Estimated by a model fitted to DFT

crystal  space group  system  theory  defect-pair binding energy for Se_O(+2) + Zr_Hf(0) → Se_O–Zr_Hf(+2) [eV]
HfO2  Pca21  complex of substitutional Se on the O site and substitutional Zr on the Hf site at nearest-neighbour separation  ML-estimated HSE06  0.06